Estimated by a model fitted to DFT

Crystal & Theory & Work of separation [J m⁻²] \\
\hline
P6_3/mmc Zr (0001) on top of Pm-3m Fe4N (111) & surrogate r2SCAN+rVV10 & 4.75 \\
Pbam Ru5Si3 (010) on top of Im-3m Mo (110) & surrogate r2SCAN+rVV10 & 4.94 \\